| Formula | Symmetry | Functional | Hole DOS mass m_dh [m0] |
|---|---|---|---|
| InLi2I3 | I4/mmm | ML-r²SCAN+rVV10 | 1.5 |